# Learned estimates of DFT results for possibly hypothetical materials

Q: What does ML-r2SCAN+rVV10 give for amorphous Ge<sub>17</sub>Sb<sub>49</sub>Se<sub>34</sub> (at.%) (remark: a learned potential made the glass)?
A: The energy of formation is -0.02 eV/atom.

Q: What does ML-r2SCAN+rVV10 give for amorphous Al<sub>2</sub>O<sub>3</sub>–La<sub>2</sub>O<sub>3</sub> (79 mol% Al<sub>2</sub>O<sub>3</sub>, 21 mol% La<sub>2</sub>O<sub>3</sub>) (remark: a learned potential made the glass)?
A: The energy of formation is -3.36 eV/atom.

Task: estimate the ML-r2SCAN+rVV10 result for amorphous Zr94Y6 oxide (remark: a learned potential made the glass).
Answer: energy of formation -3.68 eV/atom

Q: What does ML-r2SCAN+rVV10 give for amorphous SnO<sub>2</sub>–ZrO<sub>2</sub> (55 mol% SnO<sub>2</sub>, 45 mol% ZrO<sub>2</sub>) (remark: a learned potential made the glass)?
A: The energy of formation is -2.60 eV/atom.

Task: estimate the ML-r2SCAN+rVV10 result for amorphous (Ta<sub>2</sub>O<sub>5</sub>)<sub>0.43</sub>(La<sub>2</sub>O<sub>3</sub>)<sub>0.33</sub>(Al<sub>2</sub>O<sub>3</sub>)<sub>0.24</sub> (remark: a learned potential made the glass).
Answer: energy of formation -3.36 eV/atom

Q: What does ML-r2SCAN+rVV10 give for amorphous MgO–SrO (78 mol% MgO, 22 mol% SrO) (remark: a learned potential made the glass)?
A: The energy of formation is -2.86 eV/atom.

Q: What does ML-r2SCAN+rVV10 give for amorphous Ge61Sb4Se35 (remark: a learned potential made the glass)?
A: The energy of formation is -0.01 eV/atom.

Task: estimate the ML-r2SCAN+rVV10 result for amorphous B<sub>62</sub>H<sub>34</sub>Si<sub>4</sub> (2.116 g/cm3) (remark: a learned potential made the glass).
Answer: energy of formation 0.16 eV/atom

Task: estimate the ML-r2SCAN+rVV10 result for amorphous Sb60In9As18Se13 (remark: a learned potential made the glass).
Answer: energy of formation 0.00 eV/atom

Q: What does ML-r²SCAN give for amorphous Y<sub>70</sub>In<sub>30</sub> (remark: a learned potential made the glass)?
A: The energy of formation is -0.24 eV/atom.

Q: What does ML-r2SCAN+rVV10 give for amorphous Hf<sub>0.84</sub>Y<sub>0.16</sub>O<sub>0.81</sub>N<sub>0.74</sub> (remark: a learned potential made the glass)?
A: The energy of formation is -2.76 eV/atom.

Task: estimate the ML-r2SCAN+rVV10 result for amorphous Sn<sub>36</sub>Li<sub>14</sub>As<sub>50</sub> (at.%) (remark: a learned potential made the glass).
Answer: energy of formation -0.15 eV/atom

Q: What does ML-r2SCAN+rVV10 give for amorphous (Ta<sub>2</sub>O<sub>5</sub>)<sub>0.307</sub>(ZrO<sub>2</sub>)<sub>0.484</sub>(TiO<sub>2</sub>)<sub>0.209</sub> (remark: a learned potential made the glass)?
A: The energy of formation is -3.29 eV/atom.

Q: What does ML-r²SCAN give for amorphous Ni59N36Ti5 (remark: a learned potential made the glass)?
A: The energy of formation is 0.06 eV/atom.

Q: What does ML-r2SCAN+rVV10 give for amorphous Si<sub>72</sub>N<sub>16</sub>H<sub>12</sub> (2.346 g/cm3) (remark: a learned potential made the glass)?
A: The energy of formation is -0.07 eV/atom.

Task: estimate the ML-r2SCAN+rVV10 result for amorphous Mo44Hf43Ta13 oxide (remark: a learned potential made the glass).
Answer: energy of formation -2.94 eV/atom

Q: What does ML-r2SCAN+rVV10 give for amorphous Al62Si38 oxynitride with 49% N (remark: a learned potential made the glass)?
A: The energy of formation is -2.14 eV/atom.

Task: estimate the ML-r2SCAN+rVV10 result for amorphous Cr32Si16Te52 (remark: a learned potential made the glass).
Answer: energy of formation -0.08 eV/atom

Task: estimate the ML-r2SCAN+rVV10 result for amorphous (P<sub>2</sub>O<sub>5</sub>)<sub>0.6</sub>(MgO)<sub>0.336</sub>(HfO<sub>2</sub>)<sub>0.064</sub> (remark: a learned potential made the glass).
Answer: energy of formation -2.55 eV/atom

Task: estimate the ML-r²SCAN result for amorphous W85B12Hf3 (remark: a learned potential made the glass).
Answer: energy of formation 0.29 eV/atom

Task: estimate the ML-r2SCAN+rVV10 result for amorphous (In<sub>2</sub>O<sub>3</sub>)<sub>0.681</sub>(MgO)<sub>0.202</sub>(SnO<sub>2</sub>)<sub>0.118</sub> (remark: a learned potential made the glass).
Answer: energy of formation -1.88 eV/atom

Q: What does ML-r2SCAN+rVV10 give for amorphous Ti56Al27B17 oxide (remark: a learned potential made the glass)?
A: The energy of formation is -3.14 eV/atom.

Q: What does ML-r2SCAN+rVV10 give for amorphous Si<sub>94</sub>H<sub>6</sub> (2.359 g/cm3) (remark: a learned potential made the glass)?
A: The energy of formation is 0.27 eV/atom.

Task: estimate the ML-r2SCAN+rVV10 result for amorphous (ZnO)<sub>0.857</sub>(Sc<sub>2</sub>O<sub>3</sub>)<sub>0.143</sub> (remark: a learned potential made the glass).
Answer: energy of formation -2.17 eV/atom